Machine-learning estimates for real and hypothetical materials (not first-principles results):

compound	symmetry	case	method	migration barrier [eV]
Na2IrH5	Pnma, #62	iridium vacancy (Vac_Ir) diffusion, ion charge: 2, path: the easiest	ML-r²SCAN+rVV10 on a learned potential's paths	2.2
FeAl2	I4/mcm, #140	aluminum vacancy (Vac_Al) diffusion, path: the easiest	ML-r²SCAN on a learned potential's paths	0.4
Ba3N2 (barium nitride)	Ia-3, #206	nitrogen vacancy (Vac_N) diffusion, ion charge: -3, path: the easiest	ML-HSE06 on a learned potential's paths	1.2
BeSe (beryllium selenide)	F-43m, #216	selenium vacancy (Vac_Se) diffusion, ion charge: -2, path: the easiest	ML-HSE06 on a learned potential's paths	2.4